Values estimated by a neural network for possibly hypothetical materials:

ML-r²SCAN run on trigonal Mg₂BaN₂ [P3̄m1], (101̄2) surface plane, from the bulk band edges finished: ionization energy = 2.69 eV
ML-r2SCAN+rVV10 run on monoclinic KHGe₂O₄ [P2₁/c], (112̄) surface plane, from the bulk band edges finished: ionization energy = 6.47 eV